Surrogate-model predictions for materials that may not exist (not calculations):

CaMg$_{2}$O$_{6}$ in C2/m
functional: ML-r²SCAN+U
Poisson ratio: 0.290